compound & space group & system & method & result \\
\hline
InV$_{7}$As$_{8}$ & Fm$\bar{3}$m & Vac$_{\mathrm{As}}^{0}$ center, As-rich conditions & ML-DFT (r2SCAN) & E$_{form}$ 2.04 eV \\
La2Cd2SbPO2 & P4mm & - & ML-GW (G₀W₀@r2SCAN) & estimated VBM–CBM gap 1.61 eV \\
AlN(10$\bar{1}$0) contacted by Ti$_{2}$Ga$_{3}$ & - & - & ML-DFT (r2SCAN) & interface energy E$_{int}$ 2.04 J/m2 \\
Pr2HfS5 & Pnma & - & ML-DFT (r2SCAN) & modulus of rigidity 44.2 GPa \\
MnFeIrSe & P4/mmm & - & ML-hybrid DFT (HSE06) & estimated VBM–CBM gap 0.00 eV \\
CaRe$_{2}$O$_{8}$ & I$\bar{4}$ & - & ML-HSE06+D3 & estimated VBM–CBM gap 5.23 eV \\
Ce(IO$_{3}$)$_{3}$ & P2$_{1}$/c & temperature: 300 K & ML-r2SCAN+U & isotopically pure κ$_{ph}$ 1.30 W/m-K \\
ZrAgIn & P$\bar{6}$2c & - & ML-hybrid DFT (HSE06) & estimated VBM–CBM gap 0.00 eV \\